RhTi8 [P-3m1, #164], (0001) surface / an ML model of the study of adsorption in HSE06 (starting from r2SCAN's structures) / OH adsorption energy (HSE06): -2.49 eV
Mn6Al9In4PtRh3 [Cm, #8], (1 1 0) surface / ML-r2SCAN / DFT-r2SCAN adsorption energy of atomic hydrogen: -0.40 eV
LiTa3Te6 [P6322], (0001) surface / an ML model of the study of adsorption in HSE06 (starting from r2SCAN's structures) / hybrid-DFT (HSE06) adsorption energy for *S: 0.15 eV
o-Fe7C3 [Pnma, #62], (1 0 1) surface / ML-RPBE / CH3 adsorption energy (RPBE): 0.51 eV
Zn2SbP3 [C222_1, #20], (0 5 1) surface / ML-RPBE / CO adsorption energy (RPBE): -0.32 eV
Hf6Ti4Si3BC2 [P-42m], (201) surface / ML-r2SCAN / DFT-r2SCAN adsorption energy of atomic hydrogen: -1.37 eV
Mg2Ce5Si [Pbam], (201) surface / an ML model of the study of adsorption in HSE06+D4 (starting from r2SCAN's structures) / adsorption energy ΔE_Cl calculated with HSE06+D4: -3.09 eV
Mn2GaGe [P-62m, #189], (10-10) surface / ML-RPBE / DFT (RPBE) adsorption energy for O*: -0.28 eV
Tm3InO [Pm-3m, #221], (1 1 1) surface / ML-RPBE / DFT (RPBE) adsorption energy for N*: -2.49 eV
NaZn2AlTe4 [I-4, #82], (1 0 2) surface / an ML model of the study of adsorption in HSE06 (starting from r2SCAN's structures) / CO adsorption energy (HSE06): -0.43 eV
NbAs [Cmcm], (111) surface / ML-RPBE / DFT (RPBE) adsorption energy for O*: -0.90 eV
NiZn2 [P-3m1], (0001) surface / ML-r2SCAN / DFT-r2SCAN adsorption energy of atomic hydrogen: -0.15 eV
Ni2Al3 [I4/mmm, #139], (1 1 0) surface / ML-RPBE / DFT (RPBE) adsorption energy for H*: -0.15 eV
Sc2IrAl [P4/mmm, #123], (1 1 8) surface / ML-RPBE / DFT (RPBE) adsorption energy for H*: -0.75 eV
Hf6Zr6Ga10Co4Si5Ru2 [P2/m], (010) surface / an ML model of the study of adsorption in HSE06 (starting from r2SCAN's structures) / H2O adsorption energy (HSE06): -1.05 eV
Pd3Zn [I4/mmm, #139], (0 0 1) surface / ML-r2SCAN / H2O adsorption energy (r2SCAN): -0.37 eV
LaErGe3Au5 [I4/mmm, #139], (1 0 3) surface / ML-RPBE / CO adsorption energy (RPBE): -0.49 eV
RhCu2 [P-3m1, #164], (0001) surface / ML-RPBE / CO adsorption energy (RPBE): -1.18 eV
MnSb4Rh3 [P6/mmm, #191], (11-20) surface / ML-RPBE / DFT (RPBE) adsorption energy for H*: -0.19 eV
Ti2AlN [P63/mmc], (10-10) surface / an ML model of the study of adsorption in HSE06+D4 (starting from r2SCAN's structures) / adsorption energy ΔE_S calculated with HSE06+D4: -2.94 eV
K2Na3SiP3 [Pnma], (110) surface / ML-RPBE / DFT (RPBE) adsorption energy for H*: 0.36 eV
Mo2AlGe3 [Amm2, #38], (1 0 2) surface / ML-r2SCAN / DFT-r2SCAN adsorption energy of atomic sulfur: -1.88 eV
Sm2Ti2O7 [Fd-3m], (110) surface / ML-RPBE / DFT (RPBE) adsorption energy for S*: 0.50 eV
Ta2NbMn9 [P1, #1], (1 1 -2) surface / ML-RPBE / DFT (RPBE) adsorption energy for H*: -0.80 eV